Estimates, from a fitted model

Columns: ML-estimated bulk modulus B [GPa]; ML-estimated θ_D [K]; ML-estimated elastic modulus E [GPa]
YZn₁₂Os₄: 140, 330, 170
CuCoAs₄S₁₂: 25, 250, 40.2
SbS₂: 29, 220, 42.5
Na₃Si: 19, 280, 22.4
LaSn12Mo4: 90, 260, 127
NdFeAsO0.87F0.13: 100, 320, 122
Ca₀.₀₂Sr₀.₉₈: 12, 140, 13.0
Mg₅EuNi: 39, 290, 55
TeNbBiGe: 55, 180, 70
Nd₀.₁Eu₀.₉Pd₃B₀.₄₈: 130, 220, 112
K₄O₃: 35, 290, 37.1
Al₃Te₄: 26, 200, 37.2
La₂AgIn₈: 57, 200, 70
As₂Mg: 41, 270, 52
BaBi: 30, 140, 41.1
NdMnSbO₀.₉₅F₀.₀₅: 65, 250, 84